Learned estimates of DFT results for materials that may not exist (not simulated directly):

ML-r2SCAN+rVV10 run on orthorhombic YCuS₂(100)/cubic Ar(110) interface (remark: this method failed a lab check) finished: work per unit area to separate the interface into two free surfaces = 0.1 J/m^2
ML-r2SCAN+rVV10 run on a-As₄₄Sb₂₅Te₃₁ (remark: a learned potential made the glass) finished: formation energy = 0.1 eV per atom
ML-r2SCAN+rVV10 with HSE06 band edges run on 1L-Bi₂Te₃/Ir(100) (remark: this method failed a lab check) finished: n-type Schottky barrier height = -0.5 eV
ML-r2SCAN run on Y4NiB14 [P4/mnc], (100) surface finished: work function Φ = 4.0 eV
ML-r2SCAN+rVV10 with HSE06 band edges run on Co(0001) on ZnO(11−20) (wurtzite structure) finished: n-type Schottky barrier height = 0.1 eV
ML-r2SCAN with HSE06 band edges run on PdCu/Si(111) metal-semiconductor junction, with B segregation (remark: this method failed a lab check) finished: n-type Schottky barrier height = 0.7 eV
ML-r2SCAN+rVV10 run on Zn₂SnO₄ [Pnma] finished: predicted energy band gap = 1.5 eV
ML-HSE06+SOC run on AlAsSb (Sb fraction 0.5625)–Al₀.₁₈₇₅Ga₀.₈₁₂₅As₀.₃₁₂₅P₀.₆₈₇₅ heterointerface, pseudomorphic on In₀.₈₇₅Al₀.₁₂₅As(001) (remark: this method failed a lab check) finished: valence-band edge of AlAs₀.₄₃₇₅Sb₀.₅₆₂₅ above that of Al₀.₁₈₇₅Ga₀.₈₁₂₅As₀.₃₁₂₅P₀.₆₈₇₅ = -0.1 eV
ML-r2SCAN run on Sc₃In₃Co₂Ni₂Pt₂ [C2/m] finished: incompressibility = 127 GPa
ML-r2SCAN run on Cu₂CdGeTe₃S [Cm], temperature: 300 finished: lattice contribution to the thermal conductivity at room temperature (directional average, single isotope per element, r2SCAN + BTE) = 4 W m-1 K-1
ML-r2SCAN run on Ni2In on AlGaAs2(001) finished: energy per unit interface area = 0.4 J/m^2
ML-r2SCAN with HSE06 band edges run on NbAl₃/Si(110) metal-semiconductor junction (remark: this method failed a lab check) finished: n-type Schottky barrier height = 0.4 eV
ML-r2SCAN+rVV10 with HSE06 band edges run on hexagonal PbI₂(0001) [4H polytype] on top of rock-salt MgO(100) finished: valence-band edge of PbI₂ above that of MgO = -0.2 eV
ML-r2SCAN run on K₂CdAs₂O₇ [C2/c] finished: static dielectric constant = 8
ML-r2SCAN run on Nb3Ir [P4/mmm] finished: incompressibility = 229 GPa
an ML model of a dielectric-dependent hybrid+SOC run on β-Al₁.₅In₀.₂₅Ga₀.₂₅O₃–β-(Al₀.₆₂₅Ga₀.₃₇₅)₂O₃ heterointerface, pseudomorphic on β-Al₀.₇₅Ga₁.₂₅O₃(−201) (remark: this method failed a lab check) finished: valence-band edge of β-Al₁.₅In₀.₂₅Ga₀.₂₅O₃ above that of β-Al₁.₂₅Ga₀.₇₅O₃ = 0.2 eV
ML-r2SCAN+rVV10 run on RbBa₂US₅ [Immm] finished: rigidity modulus = 19 GPa
ML-r2SCAN run on CaTeO3 [R3c] finished: static dielectric constant = 10
ML-r2SCAN with HSE06 band edges run on Cs₃CdH₅ [I4/mcm], interstitial Cd (Cdᵢ) (remark: further charges may be stable) finished: (0/-) level relative to the valence band maximum = 3.2 eV
ML-r2SCAN with HSE06 band edges run on SrVO₃/O-terminated diamond(100) metal-semiconductor junction (remark: this method failed a lab check) finished: n-type Schottky barrier height = 3.2 eV
ML-r2SCAN+rVV10 run on film of W(110) on CaSnO₃(001) (remark: this method failed a lab check) finished: reversible work per unit area to separate the interface into two free surfaces = 3.3 J/m^2
ML-r2SCAN run on Sm₂YF₉ [P2₁/m] (remark: without LO-TO splitting) finished: maximum zone-center phonon frequency (no LO-TO splitting) = 506 cm-1
ML-HSE06 run on BScO₂S [P4mm] finished: ε_∞ = 3.8
ML-r2SCAN+rVV10 run on a-Ge₂₄Si₁₂Zr₅₇S₇ (remark: a learned potential made the glass) finished: formation energy = -0.8 eV per atom